A fitted model's guesses for known or invented materials (not simulated directly):

ML-r2SCAN run on Hf1 Pr2 S5 (Pnma) finished: vibrational free energy at 1000 K = -364 meV/atom